| compound | theory | remark | elastic modulus [GPa] |
|---|---|---|---|
| glassy (La2O3)0.561(In2O3)0.308(SnO2)0.131 | ML-r2SCAN+rVV10 | a learned potential made the glass | 85 |
| amorphous Ga54N39Y7 oxide | ML-r2SCAN+rVV10 | a learned potential made the glass | 70 |
| amorphous Hf76Si15La9 oxide | ML-r2SCAN+rVV10 | a learned potential made the glass | 127 |
| glassy (GeO2)0.74(TiO2)0.11(WO3)0.09(TeO2)0.06 | ML-r2SCAN+rVV10 | a learned potential made the glass | 44 |